Surrogate-model predictions

{"compound": "wurtzite GaN", "system": "Y on the Ga sublattice and C occupying one N site side by side", "method": "ML-estimated HSE06", "E_B (neutral) [eV]": 0.18}
{"compound": "4H-SiC", "space_group": "P63mc", "system": "extra, interstitial Mn atom beside substitutional Ge on the Si sublattice", "method": "estimated HSE06", "binding energy (positive if they attract) (Ge_Si(0) + Mn_i(+2) → Ge_Si–Mn_i(+2)) [eV]": -0.05}